compound  space group  case  theory  remark  result
NiAs2O4  I41/a  Ni migration by the vacancy mechanism, charge: 2, path: the easiest  ML-r²SCAN+U on a learned potential's paths  -  migration barrier 1.21 eV
Rb3MnF6  R-3m, rhombohedral  -  ML-r²SCAN+U and HSE06  -  static dielectric constant 6.31
Bi(0001) in contact with α-MoB-type WB(112)  -  -  ML-r²SCAN+rVV10  this method failed a lab check  work of separation 1.05 J/m²
Ac2InSe  Fm-3m  (211) surface  ML-r²SCAN  -  work function 2.84 eV
ZrB2 on 4H-SiC(000-1)  -  -  ML-r²SCAN with HSE06 band edges  this method failed a lab check  electron barrier 0.40 eV
La2NiRh3  R-3m  -  ML-r²SCAN  -  formation energy -0.64 eV/atom
amorphous In62Zn26Ge12 oxide  -  -  ML-r²SCAN  a learned potential made the glass  static dielectric constant 14.7
TiSiGe (10-11)  P6_3/mmc, hexagonal  -  ML-r²SCAN  -  work function 4.55 eV
Ti on AlAs(001)  -  -  ML-r²SCAN  -  interface energy -0.36 J/m²
V3Mo4H2I  P2/m, monoclinic  -  ML-r²SCAN  -  bulk modulus 104 GPa
Pt(111) in contact with anti-CdI2-type Ta2C(01−11)  -  -  ML-r²SCAN+rVV10  this method failed a lab check  work of separation 4.80 J/m²
KC3O5N4In  P21/c  -  ML-r²SCAN  -  estimated band gap 3.94 eV
β-Al0.5In0.25Ga1.25O3/β-AlGa0.5In0.5O3, strained to β-Al0.25In0.25Ga1.5O3 (010)  -  -  an ML model of a dielectric-dependent hybrid+SOC  this method failed a lab check  electron barrier from the first layer into the second -0.16 eV
LaRh2Cu4  I4/mmm, tetragonal  -  ML-r²SCAN  -  bulk modulus 140 GPa
KAg3Te2  P-1  (-111) surface, from the bulk band edges  ML-r²SCAN+rVV10  -  ionization potential 4.43 eV
Be5HfN4  Pmma, orthorhombic  -  ML-r²SCAN  -  formation energy -1.20 eV/atom
Ba5CaAg4  C2/m  -  ML-r²SCAN  -  plasma frequency 2.20 eV
MgPd6Sb  P4/mmm, tetragonal  -  ML-r²SCAN  -  shear modulus 47.2 GPa
Y4Ti3O12  P-1  Y migration by the vacancy mechanism, charge: 3, path: the easiest  ML-r²SCAN on a learned potential's paths  -  migration barrier 2.52 eV
SrMg2Bi2(0001) [P-3m1]/InN(0001)A [P6_3mc] heterojunction  -  -  ML-r²SCAN+rVV10 with HSE06 band edges  -  valence offset (film less substrate) 1.49 eV
Ga0.1875In0.8125As/In0.5Al0.5As0.375P0.625, strained to GaAs (110)  -  -  ML-HSE06+SOC  this method failed a lab check  electron barrier from the first layer into the second 0.64 eV
BaSb2O6(10-12) [P-31m] on top of Li3As(0001) [P6_3/mmc]  -  -  ML-r²SCAN+rVV10  this method failed a lab check  work of separation 1.52 J/m²
Pd3Zn4  I4/mmm, tetragonal  -  ML-r²SCAN  -  estimated band gap 0.00 eV
P63/mmc MoSe2(0001) on Fm-3m BaTe(110)  -  -  ML-r²SCAN+rVV10 with HSE06 band edges  -  valence offset (film less substrate) -0.47 eV